These calculated values have been blurred a little, so none is exact

Compound	Symmetry	System	Functional	Remark	Result
beta-Ga2O3	C2/m	C on O's site next to interstitial Li	approximate HSE06	-	E_B (neutral) 0.44 eV
wurtzite GaN	-	Cd on Ga's site next to Mg on Ga's site	approximate HSE06	-	binding energy evaluated at mid-gap -0.31 eV
rhombohedral YOF	-	+6 state of W_int	approximate r2SCAN	r2SCAN's barrier changed by -1.82 eV from the smaller supercell to the larger, so it may not be converged in the cell's size; In r2SCAN another form that isn't compact lies up to 0.2 eV below the one that the barrier counts from; In r2SCAN the search met a form with two or more host atoms on other elements' sites, 4.0 eV under the path's top; The r2SCAN search in 96 sites also met a path whose top is at only about 1.3 eV; The lowest form's or the saddle's largest moves, in the smaller cell and then in HSE06, add up to over 0.8 Å, so HSE06's value is less sure	activation energy for migration (within the (0 0 1) plane) 1.34 eV
zircon, ZrSiO4	-	nearest-neighbour pair of a single Al atom replacing Si and interstitial H	approximate HSE06	-	charge-neutral pair binding energy 5.6 eV
zinc-blende GaAs	-	Ti_Ga–V_Ga complex in charge state -2	approximate HSE06	-	migration energy (in all three dimensions) 1.66 eV
SiGe	F-43m	interstitial Zr [+1], ordered zinc-blende, unpaired electrons: 3	approximate HSE06	If the spin changes on the way, to 1 unpaired electrons, the barrier in r2SCAN could be as low as 1.99 eV; If the spin changes on the way, to 1 unpaired electrons, the barrier in HSE06 could be as low as 2.05 eV	activation energy for migration (in all three dimensions) 2.68 eV
diamond-cubic Ge	Fd-3m	nearest-neighbor pair of Sn substituting for Ge and In in place of one Ge atom	approximate HSE06	-	binding energy with the Fermi level at the conduction band's bottom 0.02 eV
Hf0.5Zr0.5O2 in hafnia's polar orthorhombic form, with Hf and Zr in alternate (001) planes	-	Ti on Hf's site	approximate HSE06	-	E(0/-1) − E_VBM 3.49 eV